Calculated results with some random noise added

| formula | symmetry | system | theory | result |
|---|---|---|---|---|
| polar orthorhombic HfO2 | - | Y on the Hf sublattice adjacent to Ta occupying one Hf site | approximate HSE06 | 0/-1 level relative to the VBM 4.63 eV |
| beta-Ga2O3 | C2/m | Mg substituting for Ga with Cl occupying one O site as its nearest neighbour | approximate HSE06 | pair binding energy for a Fermi level at the conduction band's bottom 0.77 eV |